KSbSe2 in C2/c, Se vacancy, in the growth that favours it most | ML-r²SCAN with HSE06 band edges (remark: further charges may be stable) | E_f(q = +1, EF = E_VBM): 0.7 eV
orthorhombic RuRb₂ONCl₅ in Cmc2₁, No. 36 | ML-r²SCAN shifted to the HSE06 gap | birefringence (λ = 589 nm): 0.19
Ca3Y4O9 in R32 | ML-r²SCAN shifted to the HSE06 gap | direct-transition absorption onset at α = 10 × 10⁴ cm⁻¹: 6.1 eV
orthorhombic CrPb₂LiF₈ in Cmmm, No. 65 | ML-r²SCAN+U | hole DOS effective mass: 9 m_0
monoclinic Tl₄WO₁₁Ge₃ in C2/c, No. 15 | ML-r2SCAN | average volume per atom: 17 Å3/atom
monoclinic NiLi₂SiO₄ in Pc, No. 7 | ML-r²SCAN+U | splitting between the top valence band and the next same-spin band: 0.01 eV
rhombohedral BaB₂F₈ in R-3m, No. 166 | ML-r²SCAN + spin-orbit coupling | conduction-band spin splitting: 0 meV
trigonal AgSn₂SbS₅ in P-3m1, No. 164 | ML-r2SCAN | density of states at the Fermi energy: 0.18 per eV per atom
orthorhombic NbNa₇P₄ in Pmn2₁, No. 31 | ML-r²SCAN+rVV10 | vibrational Helmholtz energy A_vib at 1000 K: -376 meV per atom
KMgInCl6 in P-31c | ML-r²SCAN+rVV10 shifted to the HSE06 gap | RI at 589 nm (along c): 1.7
rhombohedral La₄N₃ in R-3m, No. 166 | ML-r²SCAN+rVV10 | θ_Debye: 226 K
triclinic C₁₀H₁₅N₉Ni in P-1, No. 2 | ML-r²SCAN+rVV10 shifted to the HSE06 gap | ideal PCE at 0.5 μm absorber thickness (direct transitions only): 0 %